Machine-learning estimates for real and hypothetical materials (not simulated directly).

Fe6In7GaO21 in P21/m was studied in ML-r2SCAN+U, where its spacing between the uppermost valence band and the next one of like spin equals 0.013 eV.
Fe(NH3)2B2O4 in C2/c was studied in ML-r2SCAN+U+rVV10, where its spacing between the uppermost valence band and the next one of like spin equals 0.273 eV.
NaK2NpS4 in P2/m was studied in ML-r2SCAN+rVV10, where its spacing between the uppermost valence band and the next one of like spin equals 0.199 eV.
Within ML-r2SCAN+rVV10, CsUOS2 in P-3m1 is found to have a spacing between the uppermost valence band and the next one of like spin of 0.317 eV.
Co(O2)Cl2 in P-1 was studied in ML-r2SCAN+rVV10, where its spacing between the uppermost valence band and the next one of like spin equals 0.016 eV.
Within ML-r2SCAN+U, braunite Mn7SiO12 is found to have a spacing between the uppermost valence band and the next one of like spin of 0.000 eV.
SrNiFeF7 in Cc was studied in ML-r2SCAN+U, where its spacing between the uppermost valence band and the next one of like spin equals 0.002 eV.
C13H8BrCuN5O in P2_1/m was studied in ML-r2SCAN+rVV10, where its spacing between the uppermost valence band and the next one of like spin equals 0.012 eV.
NiHfSbO6 in P42nm was studied in ML-r2SCAN+U, where its spacing between the uppermost valence band and the next one of like spin equals 0.018 eV.
BaNd2CuO5 in Pnma was studied in ML-r2SCAN+U, where its spacing between the uppermost valence band and the next one of like spin equals 0.000 eV.
Sr2GdPaO6 in P21/c was studied in ML-r2SCAN, where its spacing between the uppermost valence band and the next one of like spin equals 0.001 eV.
Within ML-r2SCAN, Yb6Mg2CuMo12O48 in P2 is found to have a spacing between the uppermost valence band and the next one of like spin of 0.036 eV.